Ti3FePd2Al3 [P-62m], (11-21) surface by ML-r2SCAN meta-GGA → Ead of H using r²SCAN -0.98 eV
β-Al0.5In0.25Ga1.25O3/β-(AlxGa1−x)2O3 (x = 0.375), pseudomorphic on β-Al0.75Ga1.25O3(−201) by an ML model of a dielectric-dependent hybrid+SOC (remark: this method failed a lab check) → conduction band offset (second layer relative to the first layer) 0.37 eV
potassium hexafluoroniobate(V) [P42/mcm] by ML-HSE06 hybrid DFT → predicted bandgap energy 7.74 eV
Bi4As2Se3 [P-3m1], H interstitial defect (H(i)) by an ML model of the study of a defect (r2SCAN+rVV10, against HSE06's band edges) (remark: further charges may be stable) → defect formation energy (DFE) with EF at the center of the band gap, under defect-favoring growth conditions 0.91 eV
titanium cobalt hydride (TiCo2H6) [Immm] by ML-DFT (PBEsol) → intrinsic resistivity at 300 K 26.8 μΩ-cm
R-3c TeO3(01-12) on P213 RuSi(110) by ML-r2SCAN+rVV10 with HSE06 band edges → valence band offset (film relative to the substrate) -2.91 eV
InSe monolayer/Os (0001) interface by ML-r2SCAN+rVV10 → work per unit area to rigidly separate the interface 2.15 J m⁻²
InAs/In0.625Al0.375P0.6875Sb0.3125, pseudomorphic on InP(001) by ML-HSE06+SOC (remark: this method failed a lab check) → valence band offset (first layer relative to the second layer) 0.10 eV
potassium silver chloride (K2AgCl3) [Pnma] by ML-r2SCAN+rVV10 → conduction-band effective mass 0.48 m0
CdSe (000-1) contacted by ZrRuSi by ML-r2SCAN with HSE06 band edges (remark: this method failed a lab check) → ΦBn 0.17 eV
Ta6Fe16SnRh [R3m] by ML-r2SCAN meta-GGA → compression modulus 187 GPa
gallium aluminum selenide (GaAlSe3) [P21/m], (010) slab by ML-r2SCAN meta-GGA → IP 6.08 eV